Estimated by a model fitted to DFT

ML-predicted r²SCAN+rVV10 gives V2C (110) [Pbcn] grown on LuPd (100) [Pm-3m] a work of separation (WoS) of 3.69 J/m².

ML-predicted r²SCAN+rVV10 predicts that TiIr3 (100) [Pm-3m] grown on IrO2 (110) [P42/mnm] has a work of separation (WoS) of 4.2 J/m².

ML-predicted r²SCAN+rVV10 gives NiSb2 (110) [Pnnm] grown on Ge (110) [Fd-3m] (remark: this method failed a lab check: work of separation) a work of separation (WoS) of 1.7 J/m².

ML-predicted r²SCAN+rVV10 gives ThRh3 (111) [Pm-3m] grown on BN (0001) [P63/mmc] (remark: this method failed a lab check: work of separation) a work of separation (WoS) of 0.58 J/m².

ML-predicted r²SCAN+rVV10 gives R32 Ni3S2(21-31) on P4/mmm FePt(101) a work of separation (WoS) of 2.05 J/m².

ML-predicted r²SCAN+rVV10 predicts that Ru7B3 (0001) [P63mc] grown on TiRu (111) [Pm-3m] has a work of separation (WoS) of 5.06 J/m².

ML-predicted r²SCAN+rVV10 predicts that ZrGe2 (021) [Cmcm] grown on RbSmSe2 (0001) [R-3m] (remark: this method failed a lab check: work of separation) has a work of separation (WoS) of 0.35 J/m².

ML-predicted r²SCAN+rVV10 gives NdCd (100) [Pm-3m] grown on GaSb (100) [F-43m] (remark: this method failed a lab check: work of separation) a work of separation (WoS) of 2.55 J/m².

ML-predicted r²SCAN+rVV10 predicts that Cu(111) on O-ended PdCoO2(0001) (delafossite structure) (remark: this method has passed no lab check, and failed one on pairs that react) has an interfacial cleavage energy of 3.05 J/m².

ML-predicted r²SCAN+rVV10 gives Pd(111) on ScN(001) (rock salt structure) (remark: this method failed its lab check) an interfacial cleavage energy of 2.16 J/m².

ML-predicted r²SCAN+rVV10 gives CoSi (111) [P213] grown on NdMg2 (111) [Fd-3m] a work of separation (WoS) of 3.59 J/m².

ML-predicted r²SCAN+rVV10 predicts that InSe (0001) [P-6m2] grown on ZrO2 (001) [P42/nmc] has a work of separation (WoS) of 0.32 J/m².